{"formula": "KNdMo2O8", "sg": "P1", "xc": "ML-r2SCAN+rVV10", "B_0 [GPa]": 70}
{"formula": "R-3m LaSb5O12(10-14) on P2/c MgWO4(010)", "xc": "ML-r2SCAN+rVV10", "remark": "this method failed a lab check", "W_sep [J m⁻²]": 0.81}
{"formula": "La4AlIr2RhO12", "sg": "P21", "xc": "ML-DFT-r2SCAN", "electronic contribution to the dielectric constant from r2SCAN": 6.90}
{"formula": "HfNi2Si2 on Ge(001)", "xc": "ML-DFT-r2SCAN", "γ_int [J m⁻²]": 1.21}
{"formula": "Na2AuB2", "sg": "C2/m", "case": "(20-1) surface", "xc": "ML-DFT-r2SCAN", "specific surface energy [J m⁻²]": 0.36}
{"formula": "AcZrTaO6", "sg": "Pna21", "xc": "ML-PBE0", "remark": "without LO-TO splitting", "highest-frequency Γ mode without LO–TO splitting [cm⁻¹]": 848}
{"formula": "HfCoC", "sg": "Pnma", "case": "Co–Hf antisite pair, charge: 0", "xc": "ML-DFT-r2SCAN", "energy required to interchange two atoms on nearby lattice sites [eV]": 3.89}
{"formula": "C28H36N2", "sg": "P-1", "xc": "ML-r2SCAN+rVV10", "m_h [m₀]": 7.4}
{"formula": "Sc2MnLaO6", "sg": "R3", "xc": "ML-r2SCAN+U", "m_h [m₀]": 4.9}
{"formula": "As-Ge-Te-Se glass (30 at.% Ge, 21 at.% Te and 14 at.% Se, balance As)", "xc": "ML-DFT-r2SCAN", "remark": "a learned potential made the glass", "static relative permittivity ε_r": 19.2}
{"formula": "TaAl3 on ZnSe(001)", "xc": "ML-r2SCAN with HSE06 band edges", "remark": "this method failed a lab check", "n-type Schottky barrier height [eV]": 0.67}
{"formula": "GdB2 on AlGaSb2(001)", "xc": "ML-r2SCAN with HSE06 band edges", "remark": "this method failed a lab check; 4f levels left out", "n-type Schottky barrier height [eV]": 0.35}
{"formula": "AlN(0001) with a ScPt3 overlayer", "xc": "ML-r2SCAN with HSE06 band edges", "remark": "this method failed a lab check", "n-type Schottky barrier height [eV]": 3.16}
{"formula": "Na2Li2ZrO4", "sg": "C2/m", "xc": "ML-DFT-HSE06", "ε_inf": 3.03}
{"formula": "K3Pt7B2", "sg": "R-3m", "xc": "ML-DFT-r2SCAN", "shear modulus [GPa]": 47.8}
{"formula": "KLaSiSe4", "sg": "P21", "xc": "ML-DFT-HSE06", "ε_inf": 4.84}
{"formula": "Pr4SnAs2", "sg": "I-42d", "xc": "ML-r2SCAN+rVV10", "free-carrier plasma frequency [eV]": 1.90}
{"formula": "(V,Li)O_x-inserted amorphous SiO2/HfO2 (inserted cations: 75% V, 25% Li)", "xc": "ML-DFT-r2SCAN", "remark": "a learned potential made the glass; this method failed a lab check; the HfO2 is largely crystalline", "change in threshold voltage [V]": -0.522}
{"formula": "InMoTe3", "sg": "Pm", "xc": "ML-r2SCAN+rVV10", "shear modulus [GPa]": 17.4}
{"formula": "ZnS(001) with a Ta5B6 overlayer", "xc": "ML-r2SCAN with HSE06 band edges", "remark": "this method failed a lab check", "n-type Schottky barrier height [eV]": 1.14}
{"formula": "NaSc2TcO7", "sg": "P1", "case": "(1 1 1) facet", "xc": "ML-DFT-r2SCAN", "specific surface energy [J m⁻²]": 0.66}
{"formula": "Sr6PuO8", "sg": "Fm-3m", "xc": "ML-PBEsol+U", "remark": "without LO-TO splitting", "highest-frequency Γ mode without LO–TO splitting [cm⁻¹]": 499}
{"formula": "amorphous Mg80Y20 oxide", "xc": "ML-DFT-HSE06", "remark": "a learned potential made the glass", "predicted electronic gap counting tail states [eV]": 4.46}
{"formula": "FrLi2I3", "sg": "P-4m2", "case": "(2 1 0) facet", "xc": "ML-r2SCAN+rVV10", "specific surface energy [J m⁻²]": 0.24}
{"formula": "CaAl5", "sg": "Cmcm", "case": "(0 1 0) facet", "xc": "ML-DFT-r2SCAN", "specific surface energy [J m⁻²]": 0.81}
{"formula": "O-Ag-As glass (40 at.% Ag and 12 at.% As, balance O)", "xc": "ML-r2SCAN with HSE06's shift", "remark": "a learned potential made the glass; this method failed a lab check", "predicted Tauc bandgap E_g [eV]": 2.12}
{"formula": "double-layer HfSiSe4", "xc": "ML-r2SCAN+rVV10", "remark": "this method failed a lab check", "work of separation W_sep [J m⁻²]": 0.293}
{"formula": "Na2Li2Zn3S5", "sg": "R3m", "case": "P on S's site", "xc": "an ML model of the study of a defect (r2SCAN, against HSE06's band edges, with one trapped carrier's self-interaction removed)", "remark": "further charges may be stable", "defect formation energy at mid-gap under the most favorable growth conditions [eV]": 0.60}
{"formula": "LiYF4(112) (scheelite structure) with an Al3Sc(111) overlayer", "xc": "ML-r2SCAN+rVV10", "remark": "this method failed a lab check", "W_sep [J m⁻²]": 0.51}
{"formula": "AlGaAs (Al fraction 0.6875)/AlPSb (Sb fraction 0.125) heterojunction, coherently strained to (001)-oriented GaAs", "xc": "ML-HSE06 + SOC", "remark": "this method failed a lab check", "valence band step from AlP0.875Sb0.125 to Al0.6875Ga0.3125As [eV]": 0.16}
{"formula": "Cs2InGaSbTe4S", "sg": "Cc", "case": "carbon dopant on a tellurium site", "xc": "ML-DFT-HSE06", "remark": "further charges may be stable", "(0/-) thermodynamic transition level above the valence band edge [eV]": 0.80}
{"formula": "BaLaF5", "sg": "C2/c", "xc": "ML-DFT-r2SCAN", "electron band mass [m₀]": 36}